Estimated by a model fitted to DFT

[ML-estimated HSE06] 4H-SiC, Si–Cu complex (Si_C–Cuᵢ) (remark: shallow levels aren't counted): E(2+/+) - E_VBM = 0.05 eV
[ML-estimated HSE06] diamond cubic Si [Fd-3m], interstitial N next to interstitial Si (remark: shallow levels aren't counted): E(+/−) - E_VBM = 1.09 eV
[surrogate HSE06] zinc-blende ZnSe [F-43m], Mg on Zn's site next to O on Se's site: pair binding energy (neutral defects, isolated defects minus complex) = 0.46 eV
[ML-predicted HSE06] alpha-Al2O3 [R-3c], As on O's site next to Te on O's site (remark: shallow levels aren't counted): E(+/0) - E_VBM = 3.35 eV
[ML-HSE06] alpha-quartz SiO2 [P3221], Cd on Si's site next to Ga on Si's site: pair binding energy (neutral defects, isolated defects minus complex) = 1.29 eV
[ML-HSE06] zinc-blende CdTe, I–Fe complex (I_Te–Feᵢ) (remark: shallow levels aren't counted): E_CBM - E(3+/2+) = 1.47 eV
[ML-predicted HSE06] monoclinic HfO2 [P21/c], As on O's site next to F on O's site (remark: shallow levels aren't counted): E(8+/6+) - E_VBM = 0.65 eV
[ML-HSE06] bixbyite In2O3 [Ia-3], Ca on In's site next to interstitial N (remark: shallow levels aren't counted): E(+/0) - E_VBM = 1.84 eV
[estimated HSE06] cubic Y2O3 [Ia-3], Hf on Y's site next to Te on O's site: pair binding energy ((Hf_Y-Te_O)••••• formed from Hf_Y• + Te_O••••, isolated defects minus complex) = -0.59 eV
[ML-predicted HSE06] HfZrO4 [Pc], Y on Hf's site next to interstitial Be, an ordered alloy: pair binding energy ((Y_Hf-Beᵢ)•• formed from Y_Hf× + Beᵢ••, isolated defects minus complex) = 0.23 eV
[surrogate r2SCAN] GaN [P6₃mc], interstitial Sn diffusion, wurtzite, neutral: migration barrier = 1.41 eV
[estimated HSE06] monoclinic ZrO₂ [P2₁/c], Sb–Ti complex (Sb_Zr–Ti_Zr): pair binding energy (neutral defects, isolated defects minus complex) = 0.44 eV
[ML-estimated HSE06] zinc-blende GaAs [F-43m], Br on As's site next to Hf on Ga's site: pair binding energy ((Br_As-Hf_Ga)• formed from Br_As× + Hf_Ga•, isolated defects minus complex) = 0.39 eV
[ML-HSE06] AlAs [F4̄3m], interstitial Re diffusion, zinc-blende, +1 charge state: migration barrier = 1.51 eV
[estimated HSE06] BN [F4̄3m], N–Mn complex (N_B–Mnᵢ) (remark: shallow levels aren't counted): E(+/0) - E_VBM = 3.74 eV
[ML-predicted HSE06] HfSiO4 [I41/amd], C on O's site next to Fe on Hf's site: pair binding energy ((C_O-Fe_Hf)•• formed from C_O••• + Fe_Hf′, isolated defects minus complex) = 3.42 eV
[ML-HSE06] 2H-WS2 [P63/mmc], O on S's site next to Zn on W's site: pair binding energy (neutral defects, isolated defects minus complex) = 0.38 eV
[surrogate HSE06] zinc-blende SiGe [F4̄3m], Sn–Cr complex (Sn_Si–Crᵢ), ordered arrangement of the alloy atoms: pair binding energy ((Sn_Si-Crᵢ)•• formed from Sn_Si× + Crᵢ••, isolated defects minus complex) = 0.09 eV
[estimated HSE06] wurtzite BeO [P6₃mc], C–Fe complex (C_Be–Feᵢ) (remark: shallow levels aren't counted): E(2−/3−) - E_VBM = 8.5 eV
[ML-estimated HSE06] zinc-blende InP, substitutional Mg on the In site paired with a vanadium interstitial defect: pair binding energy ((Mg_In-vanadiumᵢ)• formed from Mg_In′ + vanadiumᵢ••, isolated defects minus complex) = 0.9 eV
[ML-HSE06] B4 ZnO, Te–Fe complex (Te_O–Feᵢ): pair binding energy ((Te_O-Feᵢ)• formed from Te_O× + Feᵢ•, isolated defects minus complex) = 0.21 eV
[surrogate HSE06] 2H-WSe2 [P63/mmc], interstitial C next to interstitial Ni (remark: shallow levels aren't counted): E(0/−) - E_VBM = 1.3 eV
[ML-estimated r2SCAN] CaF2 [Fm-3m], La migration by the interstitial mechanism, fluorite-type, charge +3: migration barrier = 3.03 eV
[surrogate r2SCAN] GaP [F-43m], S migration by the interstitial mechanism, zinc-blende, charge +2: migration barrier = 1.4 eV
[ML-estimated HSE06] anatase TiO₂, As–Hf complex (As_O–Hf_Ti) (remark: shallow levels aren't counted): E(3+/2+) - E_VBM = 2.38 eV
[ML-HSE06] wurtzite AlN [P63mc], La on Al's site next to a vacancy of Al: pair binding energy (neutral defects, isolated defects minus complex) = 1.04 eV
[ML-predicted r2SCAN] BAs [F4̄3m], interstitial Ba diffusion, zinc-blende, +2 charge state: migration barrier = 1.73 eV
[ML-estimated HSE06] beta-Si₃N₄, Mg–S complex (Mg_Si–S_N) (remark: shallow levels aren't counted): E(0/−) - E_VBM = 0.99 eV
[surrogate HSE06] rhombohedral LaAlO₃, Mn–Nb complex (Mn_La–Nb_Al): pair binding energy ((Mn_La-Nb_Al)′ formed from Mn_La′ + Nb_Al×, isolated defects minus complex) = 0.67 eV
[ML-HSE06] hexagonal La2O3 [P-3m1], B on La's site next to Se on O's site: pair binding energy (E_F at midgap, isolated defects minus complex) = 1.51 eV
[surrogate HSE06] InGaAs₂ [P4̄m2], interstitial Ti diffusion, ordered zinc-blende, +3 charge state: migration barrier = 1.29 eV
[surrogate HSE06] rutile SnO2 [P42/mnm], Sr on Sn's site next to Zn on Sn's site (remark: shallow levels aren't counted): E(2−/3−) - E_VBM = 2.07 eV